orthorhombic BaTl<sub>2</sub>I<sub>4</sub> (Cmmm) by ML-r2SCAN+rVV10 => effective hole mass 0.7 m₀
I4/mmm Ba<sub>2</sub>ZrO<sub>4</sub>(001) with a Fm-3m LaMg<sub>3</sub>(110) overlayer by ML-r2SCAN+rVV10 with HSE06 band edges (remark: this method failed a lab check) => n-type SBH 0.5 eV
rhombohedral RbSbTeSe (R3m) by ML-r2SCAN+rVV10 => effective hole mass 1.0 m₀
Sc<sub>5</sub>Si<sub>3</sub>/InGaP<sub>2</sub>(001) interface by ML-r2SCAN with HSE06 band edges (remark: this method failed a lab check) => n-type SBH 0.6 eV
junction between La<sub>0.5</sub>Bi<sub>0.5</sub>Al<sub>0.75</sub>Sc<sub>0.25</sub>O<sub>3</sub> and LaGaO<sub>3</sub>, strained to Ba<sub>0.5</sub>Pb<sub>0.5</sub>TiO<sub>3</sub> (001) by an ML model of a dielectric-dependent hybrid with spin–orbit coupling (remark: this method failed a lab check) => conduction band discontinuity ΔE<sub>c</sub> (positive if higher in LaGaO<sub>3</sub>) 1.0 eV
triclinic AuHg<sub>2</sub>CsSe<sub>4</sub> (P-1) by ML-HSE06 hybrid DFT => estimated E<sub>g</sub> 1.5 eV
tetragonal Al<sub>2</sub>La<sub>9</sub>Ta (P4/mmm) by ML-r2SCAN meta-GGA => G-modulus 20 GPa
R-3m BaSiF<sub>6</sub>(11-20)/P6/mmm TaB<sub>2</sub>(10-11) stack by ML-r2SCAN+rVV10 (remark: this method failed a lab check) => interfacial work of separation 0.5 J/m²